Throughout this document, values are a machine-learned model's estimates of what the named functional would produce, not calculations or measurements. Some random noise has been added.

Note that the estimated HSE binding energy (positive if they attract) (between neutral defects) for a Zn self-interstitial next to substitutional vanadium on the Ga site in IGZO (P2/m, ordered arrangement of the alloy atoms) is -0.6 eV.
For a system consisting of the Nb_Al-Ru_i associate in zinc blende aluminum arsenide, the estimated HSE binding energy (positive if they attract) (between neutral defects) is 1.60 eV.
For a system consisting of a Cu_Ti-S_O pair in rutile titania, the estimated HSE association energy (neutral pair from neutral constituents, positive means attraction) is 1.68 eV.
We consider a complex of a La vacancy and a substitutional In impurity at the La site in rhombohedral LaAlO3 (R-3c), for which the estimated HSE complex binding energy (neutral pair from neutral constituents, isolated defects minus complex) is 0.0 eV.
Here the binding energy (positive if they attract) (between neutral defects) for a vacancy–S defect pair (V_Mo–Sᵢ) in 2H-molybdenum(IV) sulfide is given by estimated HSE as 2.72 eV.
In the estimated HSE description of one Si atom in place of a host S atom and the S adatom in adjacent positions in the 1L WS2 lattice, the binding energy (drop in energy from two distant neutral defects to one neutral pair) is 2.6 eV.
The estimated HSE prediction for the binding energy E<sub>b</sub> for neutral pair from neutral constituents (positive means attraction) of a niobium interstitial defect complexed with a bismuth dopant on an arsenic site in B3 AlAs is 0.6 eV.
The value we adopt for the estimated HSE binding energy (neutral defects, isolated defects minus complex) of the Ge-Sb pair (Ge_{B}–Sb_{As}) in zinc-blende boron arsenide is about 0.43 eV.
Based on estimated HSE, the binding energy of the complex (neutral defects, energy released on pairing) for interstitial hafnium next to an oxygen-for-carbon substitution (Hf_i–O_C) in 3C-silicon carbide is estimated at 2.3 eV.
Estimated binding energy for neutral pair from neutral constituents (positive means attraction) for a defect pair of Br on the C site and Pt on the Si site in 3C-SiC (estimated HSE): 3.4 eV.
If you need the E_b (positive if bound) for neutral pair from neutral constituents for interstitial vanadium next to interstitial Zn in HfSiO4 (I41/amd), estimated HSE gives about -0.1 eV.
The estimated HSE prediction for the association energy (neutral pair from neutral constituents, positive = bound) of Fe on Be's site next to interstitial Pd in wurtzite BeO (P63mc) is 2.85 eV.
The binding energy (positive if they attract) (between neutral defects) for a substitutional Cd impurity at the Zn site adjacent to a substitutional Mo impurity at the Zn site in zinc-blende ZnTe, according to estimated HSE, is about 0.9 eV.
For the complex formed by a vacant O site and Pt on the Ge site in tetragonal GeO₂, the estimated HSE complex binding energy (neutral pair from neutral constituents, isolated defects minus complex) is 1.9 eV.
Entry for the $\mathrm{O_{P}}$–$\mathrm{Al_{In}}$ center in zinc-blende indium monophosphide: estimated HSE binding energy (positive if they attract) (between neutral defects) = 0.5 eV.
The estimated HSE association energy (neutral pair from neutral constituents, positive means attraction) for a Pt_i-Fe_i pair in zircon-type hafnium(IV) silicate is 0.96 eV.
In estimated HSE, the pairing energy (neutral defects, isolated defects minus complex) associated with the Ru–F complex (Ru_i–F_O) in C-type Sc2O3 is 0.0 eV.
